Estimates for ideal, clean interfaces

Within estimated r²SCAN+rVV10, NbB (010) [Cmcm] on top of TiAl (101) [P4/mmm] is found to have a work of separation of 4 J/m².

Within estimated r²SCAN+rVV10, P-6m2 TaN(11-20) on Pm-3m LaMg(110) is found to have a work of separation of 2.9 J/m².

ThIr5 (0001) [P6/mmm] on top of CaSnO3 (0001) [R-3] was studied in estimated r²SCAN+rVV10 (remark: this method failed a lab check: work of separation), where its work of separation equals 1.9 J/m².

Within estimated r²SCAN+rVV10, Cu (100) [Fm-3m] on top of HfO2 (101) [P42/nmc] (remark: this method failed a lab check: work of separation) is found to have a work of separation of 1.2 J/m².

Within estimated r²SCAN+rVV10, InSe (0001) [P-6m2] on top of Sr2PdO3 (001) [Immm] is found to have a work of separation of 0.4 J/m².

Au (110) [Fm-3m] on top of InGaO3 (0001) [P63/mmc] was studied in estimated r²SCAN+rVV10 (remark: this method failed a lab check: work of separation), where its work of separation equals 1 J/m².

Within estimated r²SCAN+rVV10, Sr3Ti2O7 (001) [I4/mmm] on top of Cs2HgO2 (001) [I4/mmm] is found to have a work of separation of 0.3 J/m².

I41/amd YSi2(101) on P6/mmm Li3N(10-10) was studied in estimated r²SCAN+rVV10 (remark: this method failed a lab check: work of separation), where its work of separation equals 1.7 J/m².

Within estimated r²SCAN+rVV10, NiGe (011) [Pnma] on top of WN (0001) [P-6m2] is found to have a work of separation of 3.8 J/m².

Th (100) [Fm-3m] on top of KBr (110) [Fm-3m] was studied in estimated r²SCAN+rVV10 (remark: this method failed a lab check: work of separation), where its work of separation equals 0.4 J/m².

Ru (10-11) [P63/mmc] on top of Sb (0001) [R-3m] was studied in estimated r²SCAN+rVV10, where its work of separation equals 2.6 J/m².

Nb4N5 (100) [I4/m] on top of Li (100) [Im-3m] was studied in estimated r²SCAN+rVV10, where its work of separation equals 2.6 J/m².

Within estimated r²SCAN+rVV10, Ca (111) [Fm-3m] on top of AgCuS (100) [Cmcm] (remark: this method failed a lab check: work of separation) is found to have a work of separation of 2.2 J/m².

Within estimated r²SCAN+rVV10, VB (111) covered by Cu (111) (remark: this method has passed no lab check, and failed one on pairs that react) is found to have a work of separation of 3.7 J/m².

Within estimated r²SCAN+rVV10, Fm-3m TiC(100) on P63/mmc Ta2AlC(0001) is found to have a work of separation of 4.4 J/m².

LaZn (110) [Pm-3m] on top of FePt (001) [P4/mmm] was studied in estimated r²SCAN+rVV10, where its work of separation equals 3.5 J/m².

ZnRh2O4 (110) [Fd-3m] on top of LiI (110) [Fm-3m] was studied in estimated r²SCAN+rVV10, where its work of separation equals 1.5 J/m².

Within estimated r²SCAN+rVV10, RuSe2 (100) [Pa-3] on top of BiOCl (001) [P4/nmm] is found to have a work of separation of 0.3 J/m².

NbRh3 (110) [Pm-3m] on top of MoS2 (0001) [P63/mmc] was studied in estimated r²SCAN+rVV10 (remark: this method failed a lab check: work of separation), where its work of separation equals 1.8 J/m².

Os (0001) [P63/mmc] on top of Mg3Sb2 (0001) [P-3m1] was studied in estimated r²SCAN+rVV10 (remark: this method failed a lab check: work of separation), where its work of separation equals 1.8 J/m².

AgAlTe2 (110) [I-42d] on top of TiO2 (100) [P42/mnm] was studied in estimated r²SCAN+rVV10, where its work of separation equals 0.7 J/m².

Within estimated r²SCAN+rVV10, Ti4O5 (101) [I4/m] on top of Ag3PS4 (010) [Pmn21] (remark: this method failed a lab check: work of separation) is found to have a work of separation of 2.9 J/m².

PtSe2 (0001) [P-3m1] on top of RbSmS2 (0001) [R-3m] was studied in estimated r²SCAN+rVV10 (remark: this method failed a lab check: work of separation), where its work of separation equals 0.3 J/m².

Within estimated r²SCAN+rVV10, Cr (110) [Im-3m] on top of Y2C (10-14) [R-3m] is found to have a work of separation of 2.4 J/m².